Formula & Symmetry & System & Theory & Remark & Result \\
\hline
In4PbO8 & P21 & (101) surface & ML-DFT-r2SCAN & - & surface energy 0.96 J/m² \\
orthorhombic ordered Hg₀.₂₅Zn₀.₇₅S & Pmn2₁ & point defect Sb_S & an ML model of the study of a defect (r2SCAN, against HSE06's band edges) & further charges may be stable & defect's formation energy in mid-gap, under the growth that favours it 2.51 eV \\